Output of a DFT surrogate for real and hypothetical materials (not simulated directly)

[ML-r2SCAN+U] Ni3O4 (Fmmm): net magnetic moment μ = 0.001 Bohr magnetons per atom
[ML-r²SCAN] ZrMnGa2 (P4/mmm): net magnetic moment μ = 0.019 Bohr magnetons per atom
[ML-vdW-DF-cx] TiTeS (#13): net magnetic moment μ = 0.000 Bohr magnetons per atom
[ML-r²SCAN] Ba2AgRuO6 (#139): net magnetic moment μ = 0.001 Bohr magnetons per atom